A machine-learned model estimated all of the following values to approximate the stated functional; they are not calculations or measurements. Some random noise has been added.

Result for the Pt_i–Cu_i pair in cubic zinc telluride, ML-estimated HSE06 hybrid DFT level, binding energy (neutral pair from neutral constituents, isolated defects minus complex): 0.80 eV.
The short answer is that the ML-estimated HSE06 hybrid DFT binding energy (neutral defects, positive if bound) for a Mo_B-Cu_i pair in c-BN is 0.6 eV.
Going by ML-estimated HSE06 hybrid DFT, the binding energy of the complex (neutral pair from neutral constituents, positive means attraction) for Fe on Al's site next to interstitial F in theta-Al2O3 (C2/m) should be about 1.38 eV.
Within the ML-estimated HSE06 hybrid DFT approximation, the association energy for neutral pair from neutral constituents (isolated defects minus complex) for the Sb–Ni complex (Sb_P–Ni_i) in GaP takes the value about 0.39 eV.
